Nb₄CaO₁₁ (P6₃22), paired Ca-on-Nb and Nb-on-Ca antisites, charge: 0 by ML-DFT-r2SCAN → energy to exchange two nearby atoms 2.70 eV
orthorhombic Na₂PtO₂(010)/monoclinic Ga₄GeO₈(001) junction, fit 3 by ML-r2SCAN+rVV10 with HSE06 band edges → valence offset (film less substrate) 2.64 eV
IrO₂(110)/1L-BiOI contact by ML-r2SCAN+rVV10 → unrelaxed work of separation 0.72 J/m²
a-Al₂₉.₃La₉Zr₆.₈O₂₂.₅N₃₂.₄ by ML-r2SCAN+rVV10 (remark: a learned potential made the glass) → formation energy -2.21 eV/atom
Al₀.₁₂₅Ga₀.₈₇₅As/In₀.₆₂₅Ga₀.₃₇₅As heterojunction on InP(001) by ML-HSE06 + SOC (remark: this method failed a lab check) → electron barrier from the first layer into the second -0.39 eV
body-centered cubic Nb, Ba at infinite dilution by ML-DFT-r2SCAN → heat of solution from its element 4.02 eV
a-Y₁₈.₅Si₁₁.₇Al₇.₅O₆₂.₃ by ML-DFT-r2SCAN (remark: a learned potential made the glass) → estimated gap with tail states 4.52 eV
Ga₂CoMn (P4/mmm), (1 0 1) face by ML-DFT-r2SCAN → surface energy 1.56 J/m²